Estimates, from a fitted model

For each compound: ML-estimated band gap [eV]; ML-estimated volume per atom [Å³]; ML-estimated modulus of compression [gigapascals]; ML-estimated H_V [GPa]; ML-estimated heat conductivity [W/(m K)]
CsInP₂ = 1.55 31.0 26.9 2.5 1.72
Sr2Ge0.25Si0.75 = 1.01 33.5 31.4 1.8 0.78
Nd₂Co(SeS)₂ = 1.10 22.4 72 3.3 1.31
CsYGeS₄ = 3.26 27.4 25.1 2.2 1.14
Nd₆TeO₁₂ (#148) = 4.08 14.88 149 7.9 2.29
Sb2GeS2 = 1.20 25.7 28.0 1.4 1.62
Ca5.95Sr0.05HfO8 = 5.83 14.09 112 6.9 4.19
La2NiIO6 = 2.49 13.36 124 7.3 1.77